# Properties predicted by machine learning for real and hypothetical materials (not calculations)

Crystal; Space group; Method; Hole effective mass [m0]
BaTiCu7Ir7S17; P2/c, #13; ML-r²SCAN; 1.56
Li2HgGeSe4; Pna21, #33; ML-r2SCAN+rVV10; 1.19
Cs3Y2ScS6; C2/m; ML-r2SCAN+rVV10; 0.96
La3CrMoO6S3; P63/m, #176; ML-r²SCAN; 3.4
Ba3LaBiS6; R-3c, #167; ML-r2SCAN+rVV10; 1.38
Bi8TaSb7O32; P-1, #2; ML-r²SCAN; 5.3
Sr3MnSn2O9; P-3m1, #164; ML-r2SCAN+U; 2.01
Mg2ZnSnF8; Cmmm, #65; ML-r²SCAN; 2.21